formula  theory  remark  Young's modulus [GPa]
a-HfO2–Ta2O5–Al2O3 (73.4 mol% HfO2, 20.9 mol% Ta2O5, 5.7 mol% Al2O3)  ML-r²SCAN+rVV10  a learned potential made the glass  130
a-Ga87N13 (at.%, mass density 2.359 g cm⁻³)  ML-r²SCAN+rVV10  a learned potential made the glass  97